Surrogate-model predictions

R3m NiS(11-20) on I4/m Nb21S8(110) was studied in estimated r²SCAN+rVV10, where its interfacial work of separation equals 3.79 J m⁻².
Within estimated r²SCAN+rVV10, Pd(100) on a ZrB2(11-20) substrate is found to have an interfacial work of separation of 4.54 J m⁻².
NbAu2(11-20) on a Ba2Nb5O9(001) substrate was studied in estimated r²SCAN+rVV10, where its interfacial work of separation equals 1.77 J m⁻².
Within estimated r²SCAN+rVV10, P6/mmm NbAu2(11-20) on Fm-3m Li2Te(111) (remark: this method failed a lab check: work of separation) is found to have an interfacial work of separation of 1.06 J m⁻².
Within estimated r²SCAN+rVV10, Gd2BiO2(001) on an In(001) substrate is found to have an interfacial work of separation of 1.61 J m⁻².
Within estimated r²SCAN+rVV10, Sr(10-11) on a TiB2(0001) substrate is found to have an interfacial work of separation of 2.77 J m⁻².
Within estimated r²SCAN+rVV10, P4/mmm MnPt(110) on I4/mmm Gd2BiO2(103) is found to have an interfacial work of separation of 2.05 J m⁻².
PdTe(10-10) on a Cr2AlC(10-10) substrate was studied in estimated r²SCAN+rVV10, where its interfacial work of separation equals 1.36 J m⁻².
Ce(001) on N-ended Ti3AlN(111) (antiperovskite structure) was studied in estimated r²SCAN+rVV10 (remark: this method has passed no lab check, and failed one on pairs that react), where its interfacial work of separation equals 2.99 J m⁻².
Within estimated r²SCAN+rVV10, Co2FeAl(100) on a BaNb4O6(100) substrate is found to have an interfacial work of separation of 4.69 J m⁻².
Within estimated r²SCAN+rVV10, Zn(0001) bonded to NaCl(001) (rock salt structure) (remark: this method failed a lab check: a work of adhesion's change between two substrates) is found to have an interfacial work of separation of 0.28 J m⁻².
Zr3Te(110) on a RuS2(100) substrate was studied in estimated r²SCAN+rVV10 (remark: this method failed a lab check: work of separation), where its interfacial work of separation equals 3.85 J m⁻².